These calculated values have been blurred a little, so none is exact

Q: What does approximate HSE06 give for Ga on Al's site next to a vacancy of Al in α-Al2O3 (space group R-3c) (remark: Ga_Al–v_Al(+1) can rearrange into a lower defect; Ga_Al–v_Al can rearrange into a lower defect)?
A: The transition level above valence band (+1/0) is 1.23 eV.

Task: estimate the approximate HSE06 result for a phosphorus-on-carbon substitution neighboring the carbon self-interstitial in 4H-SiC (space group P6₃mc, #186) (remark: P_C–C_i(0) is lower with its parts further apart).
Answer: transition level below conduction band (+1/0) 0.97 eV

Task: estimate the approximate HSE06 result for a calcium-on-hafnium substitution neighboring a magnesium-on-hafnium substitution in monoclinic HfO₂ (remark: the host may rearrange around Ca_Hf–Mg_Hf(-2)).
Answer: binding energy (positive if they attract) (Ca_Hf(-2) + Mg_Hf(0) → Ca_Hf–Mg_Hf(-2)) 0.83 eV

Task: estimate the approximate r2SCAN result for migration of the vanadium interstitial in Si (net charge 0, unpaired electrons: 1) (remark: If the spin changes on the way, to 5 unpaired electrons, the barrier in r2SCAN could be as low as 1.18 eV; In HSE06 the form with 5 unpaired electrons is 0.09 eV lower, and its own barrier is 1.00 eV; If the spin changes on the way, to 3 unpaired electrons, the barrier in r2SCAN could be as low as 1.38 eV; If the spin changes on the way, to 3 unpaired electrons, the barrier in HSE06 could be as low as 1.12 eV).
Answer: migration barrier (in all three dimensions) 1.68 eV

Q: What does approximate HSE06 give for C on As's site next to Ga on As's site in zinc-blende GaAs (space group F-43m)?
A: The binding energy (positive if they attract) (Fermi level at mid-gap) is 0.08 eV.

Task: estimate the approximate HSE06 result for a magnesium-on-zirconium substitution neighboring a silicon-on-zirconium substitution in monoclinic ZrO₂ (space group P2₁/c, #14) (remark: some electrons of Mg_Zr–Si_Zr(-3) may be the host's own).
Answer: binding energy (positive if they attract) (Mg_Zr(-2) + Si_Zr(-1) → Mg_Zr–Si_Zr(-3)) 0.15 eV

Q: What does approximate HSE06 give for a magnesium-on-gallium substitution neighboring a gallium monovacancy in GaN (remark: Mg_Ga–v_Ga(-4) may not be converged; Mg_Ga–v_Ga can rearrange into a lower defect)?
A: The transition level above valence band (-3/-4) is 3.62 eV.

Task: estimate the approximate HSE06 result for an aluminum-on-silicon substitution neighboring interstitial lithium in α-quartz SiO₂ (space group P3₂21, #154) (remark: some electrons of Al_Si–Li_i(-2) may be the host's own; the host may rearrange around Li_i(-1)).
Answer: binding energy (positive if they attract) (Al_Si(-1) + Li_i(-1) → Al_Si–Li_i(-2)) -0.81 eV